Calculated results with some random noise added

approximate HSE06 run on 4H-SiC (P63mc), Si on C's site next to vanadium (V, which isn't a vacancy) on Si's site finished: binding energy (positive if they attract) (Si_C(0) + vanadium_Si(-1) → Si_C–vanadium_Si(-1)) = 0.56 eV